Properties predicted by machine learning (not simulated directly)

Calculations on Al (111) in contact with scheelite-type CaMoO4 (001) with ML-r2SCAN+rVV10 with HSE06 band edges yield an electron barrier of 0.44 eV.
With ML-r2SCAN+rVV10 with HSE06 band edges, we obtain for Na (110) in contact with K-terminated cubic perovskite-type KMgF3 (001) an electron barrier of 2.71 eV.
With ML-r2SCAN+rVV10 with HSE06 band edges, we obtain for CuZn(110) on C(111) (diamond structure) an electron barrier of 3.86 eV.
With ML-r2SCAN+rVV10 with HSE06 band edges, we obtain for Rh (001) in contact with zircon-type YVO4 (110) an electron barrier of 0.69 eV.
Calculations on Ir (111) in contact with fluorite-type PbF2 (110) with ML-r2SCAN+rVV10 with HSE06 band edges yield an electron barrier of 2.93 eV.
With ML-r2SCAN+rVV10 with HSE06 band edges, we obtain for Rh (111) in contact with Hf-terminated orthorhombic perovskite-type SrHfO3 (010) an electron barrier of 2.93 eV.
With ML-r2SCAN+rVV10 with HSE06 band edges, we obtain for Pb (001) in contact with TiO2 (110) (brookite type) an electron barrier of 0.44 eV.
With ML-r2SCAN+rVV10 with HSE06 band edges, we obtain for K(110) on HfGeO4(112) (scheelite structure) an electron barrier of 2.13 eV.
With ML-r2SCAN+rVV10 with HSE06 band edges, we obtain for Ti (0001) in contact with lithium niobate-type LiTaO3 (11−20) an electron barrier of 0.86 eV.
With ML-r2SCAN+rVV10 with HSE06 band edges, we obtain for Co (0001) in contact with paratellurite-type TeO2 (101) an electron barrier of 1.79 eV.
Calculations on Al3Sc (111) in contact with ZrO2 (110) (polar orthorhombic hafnia type) with ML-r2SCAN+rVV10 with HSE06 band edges yield an electron barrier of 1.42 eV.
With ML-r2SCAN+rVV10 with HSE06 band edges, we obtain for Pd(111) on Li3PO4(110) (lithiophosphate structure) an electron barrier of 5.18 eV.
With ML-r2SCAN+rVV10 with HSE06 band edges, we obtain for Ir (111) in contact with orthorhombic perovskite-type NaTaO3 (010) an electron barrier of 0.99 eV.
Calculations on Bi (0001) in contact with orthorhombic perovskite-type NaTaO3 (001) with ML-r2SCAN+rVV10 with HSE06 band edges yield an electron barrier of 0.42 eV.
Calculations on TiAl (101) in contact with orthorhombic perovskite-type LaScO3 (100) with ML-r2SCAN+rVV10 with HSE06 band edges yield an electron barrier of 1.50 eV.
Calculations on W (110) in contact with orthorhombic perovskite-type LaGaO3 (120) with ML-r2SCAN+rVV10 with HSE06 band edges yield an electron barrier of 1.99 eV.
Calculations on W (110) in contact with rock salt-type NaF (001) with ML-r2SCAN+rVV10 with HSE06 band edges yield an electron barrier of 3.42 eV.
With ML-r2SCAN+rVV10 with HSE06 band edges, we obtain for AgMg (110) in contact with rock salt-type KBr (001) an electron barrier of 1.99 eV.
Calculations on Cd (0001) in contact with SiO2 (001) (α-cristobalite type) with ML-r2SCAN+rVV10 with HSE06 band edges yield an electron barrier of 3.26 eV.
Calculations on V (110) in contact with thortveitite-type Y2Si2O7 (110) with ML-r2SCAN+rVV10 with HSE06 band edges yield an electron barrier of 1.69 eV.
Calculations on Fe(110) on In2O3(0001) (corundum structure) with ML-r2SCAN+rVV10 with HSE06 band edges yield an electron barrier of -0.62 eV.
With ML-r2SCAN+rVV10 with HSE06 band edges, we obtain for In (101) in contact with Pb-terminated tetragonal perovskite-type PbTiO3 (100) an electron barrier of 1.08 eV.
With ML-r2SCAN+rVV10 with HSE06 band edges, we obtain for Cu (001) in contact with orthorhombic perovskite-type LaScO3 (010) an electron barrier of 3.08 eV.
With ML-r2SCAN+rVV10 with HSE06 band edges, we obtain for Co (0001) in contact with Sr-terminated orthorhombic perovskite-type SrSnO3 (010) an electron barrier of 0.27 eV.
Calculations on Nb(110) on Al2SiO5(001) (andalusite structure) with ML-r2SCAN+rVV10 with HSE06 band edges yield an electron barrier of 2.96 eV.
With ML-r2SCAN+rVV10 with HSE06 band edges, we obtain for Y (0001) in contact with Li-terminated γ-LiAlO2-type LiAlO2 (101) an electron barrier of 1.16 eV.
With ML-r2SCAN+rVV10 with HSE06 band edges, we obtain for Cu(111) on Al2SiO5(001) (andalusite structure) an electron barrier of 3.66 eV.
With ML-r2SCAN+rVV10 with HSE06 band edges, we obtain for Co (0001) in contact with orthorhombic perovskite-type CaZrO3 (001) an electron barrier of 1.76 eV.
Calculations on Tl (0001) in contact with Al2O3 (01−12) (corundum type) with ML-r2SCAN+rVV10 with HSE06 band edges yield an electron barrier of 3.73 eV.
Calculations on Tl (0001) in contact with Ga2O3 (01−12) (corundum type) with ML-r2SCAN+rVV10 with HSE06 band edges yield an electron barrier of 1.00 eV.
With ML-r2SCAN+rVV10 with HSE06 band edges, we obtain for Ga (010) in contact with zabuyelite-type Li2CO3 (001) an electron barrier of 4.29 eV.
With ML-r2SCAN+rVV10 with HSE06 band edges, we obtain for TiAl (101) in contact with In2O3 (110) (bixbyite type) an electron barrier of -0.59 eV.